formula; space group; method; energy of the lowest-lying plasmon [eV]
SrAu5Bi7; Imm2; ML-r2SCAN meta-GGA; 11.3